{"compound": "hexagonal Ru(0001) contact on tetragonal BaHfN2(001)", "method": "ML-r2SCAN+rVV10 with HSE06 band edges", "remark": "this method failed a lab check", "n-SBH [eV]": 1.3}
{"compound": "ZrCu2Ge2", "space_group": "#166", "method": "ML-r2SCAN", "heat of formation [eV per atom]": -0.3}
{"compound": "(01-12) KRhGeSeS3 surface", "space_group": "#148", "method": "ML-r2SCAN+rVV10", "VBM depth below vacuum [eV]": 5.0}
{"compound": "orthorhombic Hf3AlN(021)/α-CdP2(110), coincidence cell 3", "method": "ML-r2SCAN+rVV10", "remark": "this method failed a lab check", "work of separation [J m⁻²]": 2.4}
{"compound": "LaIrGa2", "space_group": "#63", "method": "ML-r2SCAN", "predicted VBM–CBM gap [eV]": 0.0}
{"compound": "(10-11) europium orthotantalate surface", "space_group": "#166", "method": "ML-r2SCAN", "VBM depth below vacuum [eV]": 6.0}
{"compound": "AuPb3 on ZnSe(110)", "method": "ML-r2SCAN with HSE06 band edges", "remark": "this method failed a lab check", "n-SBH [eV]": 1.0}
{"compound": "aluminum silicon magnesium oxide glass (Si/(Al+Si+Mg) = 0.33, Mg/(Al+Si+Mg) = 0.07)", "method": "ML-r2SCAN+rVV10", "remark": "a learned potential made the glass", "formation energy per atom (E_form) [eV per atom]": -3.1}